Every entry in this file is a machine-learned estimate of what the listed functional would return, not a calculated or measured result. Some random noise has been added.

Evaluating the separation energy per unit area (after relaxation, impurity kept on the side that minimizes the energy) for TiN(001) on MnP-type NiGe(210) with 9.0 F atoms per square nanometre trapped beneath the film (remark: this method has passed no lab check, and failed one on pairs that react) with surrogate r2SCAN+rVV10 gives 0.65 J/m².
Evaluating the relaxed work of separation (cost per unit area of detaching the film, with the impurity on the more favourable face) for the Cu(001)/RuO2(100) (rutile structure) boundary decorated with B at 0.38 monolayer coverage (remark: this method has passed no lab check, and failed one on pairs that react) with surrogate r2SCAN+rVV10 gives 1.6 J/m2.
For a system consisting of Zn on the Si sublattice located at the SiGe(001)/Ta5Si3 boundary (remark: an idealized interface), the surrogate r2SCAN solute segregation energy (energy with the dopant at its preferred interface site less that with it in the semiconductor) is about -1.29 eV.
For the work of separation after relaxation for an interface holding 1.10 ML of P between Pb(111) and rock salt-type NaCl(110) (remark: not checked against measurements), the surrogate r2SCAN value is about 0.1 J/m2.
For a substitutional Bi atom at the SiGe(110) face beneath a layer of TiRh3 (remark: an idealized interface), we find the surrogate r2SCAN segregation energy (minimum dopant energy over interface sites minus its energy within the semiconductor) to be about -1.61 eV.
The segregation energy that surrogate r2SCAN assigns to the C-on-Ge substitution at the junction of TiSi (FeB type) and Ge(111) (remark: an idealized interface) is about -1.3 eV.
For a defect pair in Si with the Hf_i defect next to Ag at an interstitial site, the binding energy (energy released when two neutral defects form a neutral pair) expected from surrogate HSE06 is about 0.9 eV.
The surrogate HSE06 result for the attachment energy (one extra neutral interstitial joining a neutral cluster, positive if bound) of the Cr interstitial held at a vacancy decorated with two C on adjacent substitutional sites in germanium is about 4.5 eV.
The pair binding strength (energy by which the neutral pair lies below its separate neutral constituents) for the Cu monovacancy paired with the Hf interstitial at nearest-neighbour distance in cuprite Cu2O, according to surrogate HSE06, is 2.9 eV.
Within surrogate r2SCAN, the relaxed separation energy per unit area for a film of Pd(001) on Al2O3(11-20) (corundum structure) with N impurities at 5.6e14 cm⁻² at the interface (remark: not checked against measurements) comes to about 0.51 J/m².
The short answer is that the surrogate r2SCAN solute segregation energy (energy with the dopant at its preferred interface site less that with it in the semiconductor) for a single In atom replacing Si at the buried interface of TaB-covered Si(110) (remark: an idealized interface) is -1.6 eV.
The value we adopt for the surrogate r2SCAN work of separation of an interface holding 7.7 atoms/nm² of H between Pd(111) and rutile-type RuO2(110) (remark: not checked against measurements) is 0.9 J/m2.
